Estimates for ideal, clean interfaces

At the ML-estimated r2SCAN+rVV10 level, Pm-3m CsPbBr3(110) on Fm-3m KH(100) shows a work of separation of 0.28 J/m².